Machine-learning estimates, not calculations

## HfSiO4 (I41/amd), Sn on Si's site next to Sr on Hf's site
ML-predicted HSE06 results
binding energy (Sn_Si^{0} + Sr_Hf^{0} ⇌ (Sn_Si–Sr_Hf)^{0}, energy cost of separating the pair): 0.16 eV